Calculated results with some random noise added

1. monoclinic HfO2 (#14), carbon substitutional on oxygen adjacent to a niobium substitutional on hafnium: approximate HSE06 hybrid DFT E_bind (positive = bound) for C_O^••• + Nb_Hf^• -> (C_O–Nb_Hf)^•••• -0.16 eV
2. HfO4Zr (#7), tungsten substitutional on hafnium adjacent to a hafnium vacancy defect, ordered alloy phase: approximate HSE06 hybrid DFT (remark: W_Hf–v_Hf can rearrange into a lower defect; v_Hf can rearrange into a lower defect; a level of W_Hf–v_Hf may be missing) E_bind (positive = bound) for W_Hf^•• + Vac_Hf′′′′ -> (W_Hf–Vac_Hf)′′ 1.85 eV